# Neural-network predictions (not simulated directly)

| crystal | space group | theory | imaginary relative permittivity (2nk) at 633 nm |
|---|---|---|---|
| Zr4NiSi | I422 | ML-DFT-r2SCAN | 18.3 |
| Ti5Nb5B6 | I4/mcm | ML-DFT-r2SCAN | 22.1 |
| Sc₆FeS₂ | P6̄2m | ML-DFT-r2SCAN | 16.0 |
| Sr₂Pt₂Sn | C2/c | ML-DFT-r2SCAN | 16.0 |
| Ba₂Zn₆In₃ | P6̄2m | ML-DFT-r2SCAN | 18.5 |
| MgRhCu₂ | P4/mmm | ML-DFT-r2SCAN | 21.0 |
| Zr6Sc2Al3Cu7Ru2 | Immm | ML-DFT-r2SCAN | 22.7 |
| Y₂ZrRu | I4/mmm | ML-DFT-r2SCAN | 18.6 |